Calculated results with some random noise added

monoclinic HfO2, Ti on the Hf sublattice next to interstitial N; approximate HSE06 (remark: Ti_Hf–N_i can rearrange into a lower defect; N_i can rearrange into a lower defect); neutral complex dissociation energy -0.07 eV
4H-SiC [P63mc], B_C-Ge_Si pair; approximate HSE06; binding energy of the complex formed via B_C(+1) + Ge_Si(0) → B_C–Ge_Si(+1) 0.49 eV